Neural-network predictions for real and hypothetical materials:

ML-r2SCAN meta-GGA gives Na4Ge2WSe5S2 [P3m1] an electron band mass of 0.55 mₑ.
ML-r2SCAN+rVV10 predicts that AgCo3Mg3Cs7Br21 [I4/mmm] has an electron band mass of 8.5 mₑ.
ML-r2SCAN+U predicts that V10BaS15 [Cmce] has an electron band mass of 7.7 mₑ.
ML-r2SCAN+rVV10 gives Sr2Hg2P2BrCl [P3] an electron band mass of 0.30 mₑ.